Estimates from a network trained on simulations for known or invented materials (not calculations).

According to ML-r2SCAN, VPdIrGe (#216) has a density of states at the Fermi level with spin-orbit coupling of 0.47 per eV per atom.